Surrogate-model predictions (not simulated directly).

* Mg2Cd2Te3Se (space group Cm), temperature: 300: ML-r2SCAN+rVV10 mean lattice thermal conductivity with one isotope of each element at 300 K by the Boltzmann equation in r2SCAN 4 W/(m K)
* film of trigonal Si3N4(10-10) on SiC(110) (F-43m): ML-r2SCAN+rVV10 with HSE06 band edges valence offset (film less substrate) -0.6 eV